# Neural-network predictions (not simulated directly)

## LuSeO$_3$F [#11], interstitial H ($\mathrm{H_{i}}$)
ML-r2SCAN with HSE06 band edges results
remark: further charges may be stable
trap level E$_t$ − E$_v$ (0/+): 2.8 eV

## TaGe2 on 4H-SiC(000-1)
ML-r2SCAN with HSE06 band edges results
remark: this method failed a lab check
electron barrier height: 1.8 eV

## La$_4$Ge$_4$P$_4$Ru$_7$Pt [#107]
ML-HSE06 results
predicted bandgap energy: 0.0 eV

## Bi$_2$O$_2$Se(310) [#15]
ML-r2SCAN+U results
valence band maximum below the vacuum level: 5.0 eV

## NiLi$_2$P$_2$S$_6$ [#149]
ML-DD-r2SCANH results
predicted bandgap energy: 3.2 eV

## Mg$_2$Pt$_7$PdGe$_2$ [#139]
ML-r2SCAN results
formation enthalpy: -0.5 eV per atom

## Co$_4$Ta$_3$Hf [#221]
ML-LDA results
bulk modulus B$_0$: 225 GPa

## NbS$_2$/1L-SnO
ML-r2SCAN+rVV10 results
unrelaxed interfacial cleavage energy: 0.3 J m-2